# Learned estimates of DFT results for known or invented materials (not calculations)

| compound | symmetry | method | E_form [eV atom⁻¹] |
|---|---|---|---|
| Li3GaRh2O6 | Cm | ML-DFT-r2SCAN | -1.70 |
| LaBa5S6 | P1, No. 1 | ML-r²SCAN+rVV10 | -2.43 |
| WMg3O6 | P21/c, No. 14 | ML-DFT-r2SCAN | -2.74 |
| C15H12N2O2 | Cc | ML-r²SCAN+rVV10 | -0.09 |
| C9H12Cu2N8O3 | P-1, No. 2 | ML-r²SCAN+rVV10 | -0.12 |
| BiRhS2 | R-3m | ML-rev-vdW-DF2 | -0.43 |
| SnSb2O7 | P2 | ML-r²SCAN+rVV10 | -1.65 |
| Al3Ga8Sr3 | Immm, No. 71 | ML-DFT-r2SCAN | -0.36 |
| Ni3Sc5Te2 | Cmcm, No. 63 | ML-DFT-r2SCAN | -0.78 |
| Fe2Nd2O3Te2 | I4/mmm, No. 139 | ML-DFT-r2SCAN | -2.06 |
| Ga9RuNb2 | P4/mmm, No. 123 | ML-DFT-r2SCAN | -0.22 |
| Mg3BHN4 | P42/nnm, No. 134 | ML-DFT-r2SCAN | -0.81 |
| 4M-yttrium selenide fluoride | - | ML-DFT-r2SCAN | -3.19 |
| AuZn4Ga | Imma | ML-DFT-r2SCAN | -0.04 |
| Sn2AgNi4LaP4 | P4/mmm, No. 123 | ML-DFT-r2SCAN | -0.52 |
| SnAgNi | I4/mcm, No. 140 | ML-DFT-r2SCAN | -0.02 |
| V9FeCo2O16 | C2/c | ML-r²SCAN+U | -2.23 |
| Sc3O | I-4, No. 82 | ML-DFT-r2SCAN | -1.56 |
| NaIrZn2 | Fm-3m | ML-DFT-r2SCAN | -0.08 |
| ZnFeMgF6 | P-31c | ML-r²SCAN+U | -2.98 |
| Rh5Ta8C12 | C2/m, No. 12 | ML-DFT-r2SCAN | -0.35 |
| Ca2Cd2B4Ir2SeO13 | P1, No. 1 | ML-r²SCAN+rVV10 | -2.12 |
| Ti6C | P-1 | ML-DFT-r2SCAN | -0.27 |
| Zr6C5O | C2/m, No. 12 | ML-DFT-r2SCAN | -1.38 |
| NiHf2SBr6Cl | Pmm2, No. 25 | ML-r²SCAN+rVV10 | -1.43 |
| Cu2GeN | R-3m, No. 166 | ML-DFT-r2SCAN | 0.24 |
| AuNi2Ga2Ca2Ba5 | Cmcm, No. 63 | ML-DFT-r2SCAN | -0.30 |
| C15H8BrFO2 | P-1, No. 2 | ML-r²SCAN+rVV10 | -0.14 |
| NbNi7As2Pt6 | Ima2, No. 46 | ML-DFT-r2SCAN | -0.24 |
| In2Ag6Rh3Au | Amm2 | ML-DFT-r2SCAN | -0.06 |
| Zn4MgCa2Se4S3 | P2/c, No. 13 | ML-r²SCAN+rVV10 | -1.36 |
| bismuth monotelluride | P-6m2, No. 187 | ML-DFT-r2SCAN | -0.12 |